Learned estimates of DFT results for materials that may not exist.

compound & method & remark & effective workfunction Φ$_{eff}$ [eV] \\
\hline
a-HfO$_{2}$–crystalline W$_{3}$MoC$_{4}$ interface & ML-r2SCAN meta-GGA & a learned potential made the glass; this method failed a lab check & 4.24 \\
NbTa on amorphous HfO2 & ML-r2SCAN meta-GGA & a learned potential made the glass; this method failed a lab check & 3.74 \\
a-Al$_{2}$O$_{3}$–Nb$_{3}$Hf interface & ML-r2SCAN meta-GGA & a learned potential made the glass; this method failed a lab check & 3.78 \\
a-SiO$_{2}$–AgW interface & ML-r2SCAN meta-GGA & a learned potential made the glass; this method failed a lab check & 3.88 \\
a-ZrO$_{2}$–crystalline Ti interface, interfacial oxygen 2 nm⁻² & ML-r2SCAN meta-GGA & a learned potential made the glass; this method failed a lab check & 3.52 \\
V3Si on amorphous ZrO2 & ML-r2SCAN meta-GGA & a learned potential made the glass; this method failed a lab check & 4.01 \\
a-Al$_{2}$O$_{3}$–crystalline AgTi interface & ML-r2SCAN meta-GGA & a learned potential made the glass; this method failed a lab check & 3.82 \\
crystalline VN on amorphous Al2O3 with 2 O/nm² between them & ML-r2SCAN meta-GGA & a learned potential made the glass; this method failed a lab check & 4.81 \\
Mo3Zr on amorphous ZrO2 with 4.5 O/nm² between them & ML-r2SCAN meta-GGA & a learned potential made the glass; this method failed a lab check & 3.93 \\
a-Al$_{2}$O$_{3}$–Mn$_{3}$Ca interface, interfacial oxygen 4.5 nm⁻² & ML-r2SCAN meta-GGA & a learned potential made the glass; this method failed a lab check & 3.37 \\
a-ZrO$_{2}$–crystalline Cr$_{3}$Hf interface & ML-r2SCAN meta-GGA & a learned potential made the glass; this method failed a lab check & 3.66 \\
a-Al$_{2}$O$_{3}$–Ir$_{3}$Be interface & ML-r2SCAN meta-GGA & a learned potential made the glass; this method failed a lab check & 4.73 \\
a-SiO$_{2}$–Cu$_{3}$Hf interface & ML-r2SCAN meta-GGA & a learned potential made the glass; this method failed a lab check & 4.00 \\
a-Al$_{2}$O$_{3}$–Os$_{3}$Hf interface & ML-r2SCAN meta-GGA & a learned potential made the glass; this method failed a lab check & 4.13 \\
a-HfO$_{2}$–HfSi interface, interfacial oxygen 2 nm⁻² & ML-r2SCAN meta-GGA & a learned potential made the glass; this method failed a lab check & 3.84 \\
a-HfO$_{2}$–Bi$_{3}$Sr interface, interfacial oxygen 2 nm⁻² & ML-r2SCAN meta-GGA & a learned potential made the glass; this method failed a lab check & 4.06 \\
a-ZrO$_{2}$–Sn$_{3}$Fe interface & ML-r2SCAN meta-GGA & a learned potential made the glass; this method failed a lab check & 4.29 \\
a-HfSiO$_{4}$–crystalline WZrN$_{2}$ interface, interfacial oxygen 7 nm⁻² & ML-r2SCAN meta-GGA & a learned potential made the glass; this method failed a lab check & 4.89 \\
a-ZrO$_{2}$–La$_{3}$Si interface, interfacial oxygen 4.5 nm⁻² & ML-r2SCAN meta-GGA & a learned potential made the glass; this method failed a lab check & 3.46 \\
a-ZrO$_{2}$–crystalline Ni$_{3}$Pt interface, interfacial oxygen 2 nm⁻² & ML-r2SCAN meta-GGA & a learned potential made the glass; this method failed a lab check & 5.01 \\
Ti3Pt on amorphous SiO2 & ML-r2SCAN meta-GGA & a learned potential made the glass; this method failed a lab check & 3.82 \\
a-SiO$_{2}$–largely disordered BeTa interface & ML-r2SCAN meta-GGA & a learned potential made the glass; this method failed a lab check & 3.84 \\
a-Al$_{2}$O$_{3}$–crystalline RuCaN$_{2}$ interface & ML-r2SCAN meta-GGA & a learned potential made the glass; this method failed a lab check & 3.72 \\
a-Al$_{2}$O$_{3}$–AgFe interface & ML-r2SCAN meta-GGA & a learned potential made the glass; this method failed a lab check & 4.08 \\
a-HfO$_{2}$–BiNi interface & ML-r2SCAN meta-GGA & a learned potential made the glass; this method failed a lab check & 4.42 \\
a-SiO$_{2}$–SnSr interface & ML-r2SCAN meta-GGA & a learned potential made the glass; this method failed a lab check & 2.94 \\
a-HfO$_{2}$–Ti$_{3}$Ir interface & ML-r2SCAN meta-GGA & a learned potential made the glass; this method failed a lab check & 3.55 \\
V3Lu on amorphous HfO2 & ML-r2SCAN meta-GGA & a learned potential made the glass; this method failed a lab check & 3.39 \\
a-HfO$_{2}$–Mo$_{3}$Al interface & ML-r2SCAN meta-GGA & a learned potential made the glass; this method failed a lab check & 3.76 \\
TcTi on amorphous ZrO2 & ML-r2SCAN meta-GGA & a learned potential made the glass; this method failed a lab check & 3.96 \\
a-ZrO$_{2}$–Mg$_{3}$Nb interface, interfacial oxygen 4.5 nm⁻² & ML-r2SCAN meta-GGA & a learned potential made the glass; this method failed a lab check & 3.50 \\
a-HfO$_{2}$–crystalline Hf$_{3}$TaN$_{4}$ interface & ML-r2SCAN meta-GGA & a learned potential made the glass; this method failed a lab check & 4.36 \\